ML estimates for possibly hypothetical materials:

Compound	Method	Remark	Energy of formation ΔEf [eV atom⁻¹]
amorphous Sn77Al17Si6 oxide	ML-r2SCAN+rVV10	a learned potential made the glass	-2.0